| compound | theory | remark | electron barrier [eV] |
|---|---|---|---|
| Ta(111)/monolayer arsenene | ML-r²SCAN+rVV10 with HSE06 band edges | this method failed a lab check | 1.3 |